Machine-learning estimates, not calculations

crystal  theory  remark  work of separation W_sep [J/m^2]
Sb2Te(0001) (P-3m1)/CoGa3(111) (P4_2/mnm) interface  surrogate r2SCAN+rVV10  -  0.97
NdN(100) (Fm-3m)/GaN(10-10) (P6_3mc) interface  surrogate r2SCAN+rVV10  -  1.47
TaS3(10-1) (P2_1/m)/RbDyO2(10-14) (R-3m) interface  surrogate r2SCAN+rVV10  this method failed a lab check: work of separation  0.55
Nb5Ge3(110) (I4/mcm)/ZrSi(001) (Cmcm) interface  surrogate r2SCAN+rVV10  -  4.11
Cmcm Ta3N5(001) on I4/mmm RbAgO(110)  surrogate r2SCAN+rVV10  -  1.59
Nb2Se9(001) (P-1)/TaBO4(100) (I4_1/amd) interface  surrogate r2SCAN+rVV10  -  1.08
W5Si3(101) (I4/mcm)/Bi2MgO6(101) (P4_2/mnm) interface  surrogate r2SCAN+rVV10  this method failed a lab check: work of separation  5.18
SrHg(111) (Pm-3m)/ScF3(110) (Pm-3m) interface  surrogate r2SCAN+rVV10  this method failed a lab check: work of separation  0.7
I4/mcm Pt3Ge(211) on P63/mmc Hf(0001)  surrogate r2SCAN+rVV10  -  5.23
Th(111) (Fm-3m)/AgI(111)A (F-43m) interface  surrogate r2SCAN+rVV10  this method failed a lab check: work of separation  1.39
Ta5Si3(101) (I4/mcm)/MoO2(101) (P4_2/mnm) interface  surrogate r2SCAN+rVV10  -  3.57
Pnma Pt2Ge3(100) on C2/m MnPS3(001)  surrogate r2SCAN+rVV10  this method failed a lab check: work of separation  0.85
K(100) (Im-3m)/LaCuO3(01-12) (R-3c) interface  surrogate r2SCAN+rVV10  -  2.77
Pm-3n Mo3Si(100) on P-3m1 PtTe2(0001)  surrogate r2SCAN+rVV10  -  2.29
R3m InGaZnO4(11-20) on P-3m1 BaMg2P2(0001)  surrogate r2SCAN+rVV10  -  1.91
Cu(111) (Fm-3m)/ScPt3(110) (Pm-3m) interface  surrogate r2SCAN+rVV10  -  3.72